Estimates, from a fitted model

# ML-estimated linear thermal expansion coefficient [10⁻⁶/K]; ML-estimated melting temperature T_m [K]; ML-estimated formation enthalpy per atom [eV per atom]; ML-estimated bulk modulus [GPa]; ML-estimated mean atomic volume [Å³]
Ba5Gd7.84Bi0.16Co4O21 = 12 2044 -3.05 122 14.56
Mn0.3Ga0.7O = 6.7 1674 -2.05 128 12.76
RbLi3Si6 = 18 1036 -0.17 42.7 19.80
CsHfPO5 = 8 1821 -3.12 83 15.65
KNa3Li6Ta2O10 = 19 1350 -2.46 76 11.46
Nb2Cr2O11 = 13 1043 -2.15 34.2 14.55
Al(NiB)2 [Cmmm] = 11 1484 -0.38 191 9.24
Mn3.9Cu0.1 = 21 1458 -0.06 125 12.48